Estimates for ideal, clean interfaces

With surrogate r²SCAN+rVV10, we obtain for Pnma BaCu2S2(001) on P63mc BeO(10-10) a work of separation of 0.88 J/m^2.
Calculations on cubic LuPd(111) grown on monoclinic Ta₂O₅(100) with surrogate r²SCAN+rVV10 (remark: this method failed a lab check: work of separation) yield a work of separation of 1.8 J/m^2.
Calculations on tetragonal K₂PtCl₄(001) grown on rhombohedral RbLuSe₂(0001) with surrogate r²SCAN+rVV10 yield a work of separation of 0.73 J/m^2.
Calculations on cubic YH₂(111) grown on cubic CsH(100) with surrogate r²SCAN+rVV10 (remark: this method failed a lab check: work of separation) yield a work of separation of 0.5 J/m^2.
With surrogate r²SCAN+rVV10, we obtain for tetragonal Ni₃P(110) grown on delafossite PtCoO₂(011̄2) a work of separation of 2.05 J/m^2.
With surrogate r²SCAN+rVV10, we obtain for cubic RhSi(100) grown on rutile CoF₂(100) (remark: this method failed a lab check: work of separation) a work of separation of 0.6 J/m^2.
Calculations on Li(110) on Al-ended AlB2(0001) (aluminium diboride structure) with surrogate r²SCAN+rVV10 (remark: this method has passed no lab check, and failed one on pairs that react) yield a work of separation of 1.55 J/m^2.
With surrogate r²SCAN+rVV10, we obtain for Al(001) on SnO2(101) (rutile structure) (remark: this method failed a lab check: a work of adhesion's change between two substrates) a work of separation of 2.75 J/m^2.
Calculations on I4/mmm TiAl3(001) on I4/mmm Rb2HgO2(101) with surrogate r²SCAN+rVV10 (remark: this method failed a lab check: work of separation) yield a work of separation of 0.39 J/m^2.
With surrogate r²SCAN+rVV10, we obtain for β-Mo₂N(100) grown on orthorhombic CoGe₂(201) a work of separation of 2.74 J/m^2.
With surrogate r²SCAN+rVV10, we obtain for cubic ScSe(100) grown on orthorhombic Cs₂Se₃(010) (remark: this method failed a lab check: work of separation) a work of separation of 0.57 J/m^2.
Calculations on tetragonal Hf₂Ge(101) grown on tetragonal Ni₃P(110) with surrogate r²SCAN+rVV10 yield a work of separation of 3.29 J/m^2.